# Surrogate-model predictions for possibly hypothetical materials

- Sc2Ge (Pnma), (013) surface: ML-r2SCAN+rVV10 surface energy σ 1.5 J/m²
- Pb2AlNbO6 (Cmm2), (111) surface: ML-r2SCAN surface energy σ 0.9 J/m²